These calculated values have been blurred a little, so none is exact.

The pair binding energy (energy cost of separating the pair) for neutral defects obtained with approximate HSE for a vacancy–B defect pair (V_Si–B_Si) in diamond cubic Si (Fd-3m) is 0.94 eV.
Density functional theory with approximate HSE puts the pair binding energy (energy cost of separating the pair) for neutral defects for a Zn–Ga defect pair (Zn_Al–Ga_Al) in wurtzite AlN at about 0.2 eV.
Checked the approximate HSE pair binding energy (energy cost of separating the pair) for neutral defects for a Li–Sc defect pair (Li_i–Sc_Ga) in wurtzite GaN and got about -0.2 eV.
Approximate HSE puts the pair binding energy (energy cost of separating the pair) for neutral defects for a Zr–Al defect pair (Zr_Hf–Al_Hf) in o-HfO2 (Pca2_1) at 0.08 eV.
Approximate HSE pair binding energy (energy cost of separating the pair) for neutral defects for Mo on W's site next to a vacancy of Se in 2H-WSe2 (P63/mmc): 0.0 eV.
According to approximate HSE, the pair binding energy (energy cost of separating the pair) for neutral defects for In on Ga's site next to In on Ga's site in zinc-blende GaAs (F-43m) equals about 0.10 eV.
The pair binding energy (energy cost of separating the pair) for neutral defects that approximate HSE assigns to a H–Sc defect pair (H_i–Sc_Hf) in monoclinic HfO2 (P2_1/c) is 5.54 eV.
For the pair binding energy (energy cost of separating the pair) for neutral defects of an O–N defect pair (O_i–N_Si) in diamond cubic Si (Fd-3m), approximate HSE yields about 0.82 eV.
Applied to a C–Sb defect pair (C_i–Sb_Si) in diamond cubic Si, approximate HSE gives the pair binding energy (energy cost of separating the pair) for neutral defects as 1.12 eV.
Property: pair binding energy (energy cost of separating the pair) for neutral defects; system: a vacancy–O defect pair (V_S–O_S) in 2H-MoS2; approximate HSE value: 0.24 eV.
For a vacancy–vacancy defect pair (V_N–V_B) in c-BN (remark: v_N can rearrange into a lower defect), the pair binding energy (energy cost of separating the pair) for neutral defects expected from approximate HSE is 4.90 eV.
Note on a F–As defect pair (F_i–As_Si) in α-quartz SiO2 (remark: F_i can rearrange into a lower defect): pair binding energy (energy cost of separating the pair) for neutral defects with approximate HSE is 4.4 eV.
